Machine-learning estimates for materials that may not exist (not simulated directly).

We ran ML-r²SCAN on MgZnCo (Cm) and found that its elastic constant (C11) is 160 GPa. When a nitrogen dopant on a tellurium site (NTe) in ZnCuAgSiTe4 (I-4, tetragonal) is calculated with ML-HSE06 (remark: further charges may be stable), the transition level below conduction band (0/-1) is 1.01 eV. When Li3CeY2S6 (C2/m) is calculated with ML-HSE06, the electronic polarisability is 31.6 Å³ per formula unit. We ran ML-r²SCAN on Sr2PtO4 (I41/acd) and found that its volume is 14.0 Å³ per atom.